# Learned estimates of DFT results for known or invented materials (not simulated directly)

Crystal & Symmetry & System & Theory & Remark & Result \\
\hline
Rb2TlGa3F12 & R-3m & - & ML-r²SCAN & - & mean electron effective mass 1.3 electron masses \\
Ti$_{3}$Mn$_{4}$Ge & No. 229 & - & ML-GGA-PBEsol & - & formation energy -0.3 eV per atom \\
amorphous In86W9Sn5 oxide & - & - & ML-r2SCAN+rVV10 & a learned potential made the glass & formation energy -1.8 eV/atom \\
BaGaNbO$_{5}$ & No. 15 & Ga_Nb–Nb_Ga double antisite, charge: 0 & ML-r²SCAN & - & energy to exchange two nearby atoms 1.2 eV \\
FrCsBe$_{2}$Sb$_{2}$S$_{6}$ & No. 15 & - & ML-r2SCAN+rVV10 & - & formation energy -1.0 eV per atom \\
BiSc(PO$_{4}$)$_{2}$ & No. 164 & point defect Ga$_\text{Bi}$ & ML-HSE & further charges may be stable & transition level above valence band (0/-1) 3.6 eV \\
monolayer PtS2 on Ir(111) & - & - & ML-r2SCAN+rVV10 with HSE06 band edges & this method failed a lab check & electron barrier 1.3 eV \\
C24H18Cl2N4O2 & P-1 & - & ML-r2SCAN+rVV10 & - & mean electron effective mass 6 electron masses \\
BaHf$_{x}$Ti$_{1-x}$O$_{3}$ (x = 0.25)/PbSnO$_{3}$ interface, pseudomorphic on SrZrO$_{3}$(001) & - & - & an ML model of a dielectric-dependent hybrid with spin–orbit coupling & this method failed a lab check & hole barrier from the first layer into the second -0.3 eV \\
Mg$_{5}$FeAu$_{4}$ & No. 123 & - & ML-r²SCAN & - & estimated band gap 0.0 eV \\
CdCs$_{2}$Br$_{4}$ & No. 160 & - & ML-r2SCAN+rVV10 & - & mean electron effective mass 0.4 electron masses \\
Ba3Mg3B4N8 & Pnna & at 300 K & ML-r²SCAN & - & isotopically pure lattice thermal conductivity 2.3 W/(m K) \\
a-Ta$_{0.87}$Te$_{0.08}$Hf$_{0.05}$O$_{x}$ & - & - & ML-r2SCAN with HSE06's shift & a learned potential made the glass; this method failed a lab check & estimated Tauc gap 4.5 eV \\
Sr2SnO4 & P-62m & (11-20) surface & ML-r²SCAN & - & surface energy 1.0 J/m² \\
GdNbO4 & I41/a & - & ML-HSE & - & electronic permittivity 4.2 \\
AuInPbF$_{6}$ & No. 67 & - & ML-r²SCAN & - & formation energy -2.3 eV per atom \\
La$_{2}$Si$_{3}$S$_{3}$N$_{4}$ & No. 113 & - & ML-HSE06, on the structure from r2SCAN & - & electronic permittivity in HSE06 5.0 \\
Rb$_{2}$S$_{3}$ & No. 36 & - & ML-r²SCAN & - & electronic permittivity by r2SCAN 3.6 \\
ScGeSe$_{3}$ & No. 162 & point defect V$_\text{Sc}$ & ML-r2SCAN+rVV10 with HSE06 band edges & further charges may be stable & transition level above valence band (0/-1) 0.7 eV \\
amorphous B0.8Ca0.2O1.4 on Ge & - & - & ML-r2SCAN with hybrid band edges & a learned potential made the glass; this method failed a lab check & electron barrier 4.2 eV \\
Mg2Ir5InB2 & P4/mbm & - & ML-r²SCAN & - & plasma frequency 4.5 eV \\
Rh$_{2}$In$_{3}$Te & No. 42 & - & ML-LDA & - & bulk modulus 116 GPa \\
MnVO$_{6}$(10$\bar{1}$1) surface & No. 148 & - & ML-r²SCAN & - & ionization potential 8.1 eV \\
CaIr2 & P4132 & neutral Ir vacancy, Ir-rich & ML-r²SCAN & - & formation energy 1.8 eV \\
Cu$_{2}$MgMn$_{4}$(PO$_{4}$)$_{6}$(13$\bar{4}$) surface & No. 1 & from the bulk band edges & ML-HSE & - & ionization potential 8.0 eV \\
As2Te2Se & R-3m & N on Se's site & an ML model of the study of a defect (r2SCAN+rVV10, against HSE06's band edges) & further charges may be stable & defect's formation energy in mid-gap, under the growth that favours it 2.6 eV \\
amorphous boron lanthanum oxynitride (B$_{0.71}$La$_{0.29}$O$_{1.167}$N$_{0.222}$) & - & - & ML-r²SCAN & a learned potential made the glass & static dielectric constant 11 \\
KPr(CO$_{3}$)$_{2}$ & No. 2 & - & ML-r²SCAN & without LO-TO splitting & highest zone-center phonon frequency 1557 cm⁻¹ \\
Ba$_{3}$Mn$_{2}$RuO$_{9}$ & No. 160 & - & ML-r2SCAN+U & - & hole mass 8 m_e \\
amorphous Fe56Co28Zr16 & - & - & ML-r²SCAN & a learned potential made the glass & density 7.8 g/cm³ \\
In0.25Al0.75P/In0.625Al0.125Ga0.25As0.6875Sb0.3125 on InP(110) & - & - & ML-HSE06 with spin–orbit coupling & this method failed a lab check & electron barrier from the first layer into the second -0.2 eV \\
SrGa2Rh & Pnma & - & ML-r²SCAN & - & shear modulus 36 GPa \\